However they are worded, all statements below give machine-learned estimates of the named method's results, not calculations or measurements. Some random noise has been added.

If you need the Eb (neutral pair from neutral constituents, positive if bound) for the (Zrᵢ–Re_Si) defect complex in diamond cubic elemental silicon, ML-estimated hybrid DFT (HSE06) gives 1.9 eV.
Question: For a film of Ru(0001) on V-terminated VB<sub>2</sub>(0001) with 3.7e14 chromium atoms per square centimetre at the interface (remark: this method has passed no lab check, and failed one on pairs that react), what is the interfacial work of separation (both surfaces relaxed, impurity retained by the one that binds it more strongly) in ML-estimated r²SCAN+rVV10? Answer: 4.8 J m⁻².
For a system consisting of a single carbon interstitial trapped by a monovacancy with three Be substituted in its first shell in Si-I (remark: all defects neutral), the ML-estimated hybrid DFT (HSE06) interstitial trapping energy is 3.7 eV.
Checked the ML-estimated DFT (r2SCAN) segregation energy (negative when the best interface site is more stable than a site inside the semiconductor) for germanium occupying one Si site at the boundary between Si(001) and a film of YPt<sub>2</sub> (remark: an idealized interface) and got 0.02 eV.
Our ML-estimated hybrid DFT (HSE06) estimate of the interstitial detachment energy (cost of moving the added interstitial far from the cluster, all species neutral) for a vacancy with four In on neighbouring lattice sites in diamond cubic Si (Fd-3m) after capturing an interstitial carbon atom is about 1.6 eV.
Property: binding energy (positive if they attract) (between neutral defects); system: La on In's site next to interstitial Mn in bixbyite In2O3 (Ia-3); ML-estimated hybrid DFT (HSE06) value: 0.3 eV.
The dopant segregation energy obtained with ML-estimated DFT (r2SCAN) for the scandium interstitial at the plane of contact between TaRh<sub>3</sub> and Si(110) (remark: an idealized interface) is -2.88 eV.
This section concerns the Os(0001)/WO<sub>3</sub>(001) interface with an amount of carbon equivalent to 0.29 ML (remark: not checked against measurements), whose interfacial work of separation in ML-estimated DFT (r2SCAN) is 0.4 J m⁻².
Within ML-estimated DFT (r2SCAN), the dopant segregation energy for the Al_i defect in the interfacial region of Nb<sub>6</sub>C<sub>5</sub> (relaxed from COD 1536531)/Si(111) (remark: an idealized interface) comes to -2.8 eV.
Note on an interface between Y<sub>3</sub>Si<sub>5</sub> (AlB2 type with ordered vacancies) and Ge(110) containing substitutional indium (remark: an idealized interface): segregation energy with ML-estimated DFT (r2SCAN) is about -1.0 eV.
The ML-estimated hybrid DFT (HSE06) data give the stepwise interstitial binding energy for one boron atom in an interstitial position attached to a single BeV defect in silicon-I (remark: all defects neutral) as 5.67 eV.
If ML-estimated r²SCAN+rVV10 is used for Sn(100) on ZnO(10-10) with oxygen at a dose of 1.2e15 cm^-2 where the two meet (remark: this method failed a lab check: a work of adhesion's change between two substrates), the resulting separation energy per unit area (after relaxation, impurity kept on the side that minimizes the energy) is 0.6 J m⁻².
[ML-estimated DFT (r2SCAN)] The energy of segregation (dopant at the optimal interface site minus dopant in the semiconductor) for a substitutional indium atom at the interface of PdGa on Si(001) (remark: an idealized interface) is about -1.3 eV.
With exchange and correlation described by ML-estimated hybrid DFT (HSE06), the pair binding energy for neutral defects (positive if bound) for a complex of a Zn-on-Si substitution and a Ge vacancy in zinc blende SiGe (ordered alloy) is 1.0 eV.
When one fluorine atom in an interstitial position sitting between the a-Ta<sub>0.9</sub>Nb<sub>0.1</sub>O<sub>2.5</sub> film and the Si(001) surface (remark: an idealized interface; a learned potential made the glass) is treated with ML-estimated DFT (r2SCAN), the energy of segregation (dopant at the optimal interface site minus dopant in the semiconductor) is about -2.1 eV.
We consider the TiIr (relaxed from COD 1523519)/Si(001) heterointerface hosting an extra tantalum atom between lattice sites (remark: an idealized interface), for which the ML-estimated DFT (r2SCAN) segregation energy (negative when the best interface site is more stable than a site inside the semiconductor) is -2.5 eV.
